- BiLiSeSr2 in P63/mmc, No. 194, C(Se) defect: an ML model of the study of a defect (r²SCAN, against HSE06's band edges) (remark: further charges may be stable) defect formation energy (DFE) with E_F at the center of the band gap, under defect-favoring growth conditions 3.3 eV